At the ML-r2SCAN level, Hf₄Te (#43) shows an unscreened plasma frequency of 2.4 eV.
At the ML-r2SCAN level, the Bi₅Cu₂O₁₂(201̄) surface (#12) shows an electron work function of 5.4 eV.